Output of a DFT surrogate

Calculations on Ni15PdAl4 (#123) with ML-DFT-r2SCAN yield a σ_abs/V for a small spherical nanoparticle in water at λ = 400–700 nm of 16.5 μm²/μm³. Calculations on Li4Sm3In4 (#5) with ML-DFT-r2SCAN yield a longitudinal speed of sound of 3.77 km/s. Calculations on CuPa3O8 (P21/c) with ML-DFT-r2SCAN yield an average LO phonon energy of 59.6 meV. With ML-r²SCAN+rVV10 shifted to the HSE06 gap, we obtain for Hg20H16MnCl6O10 (#2) a real refractive index (589 nm) of 2.34.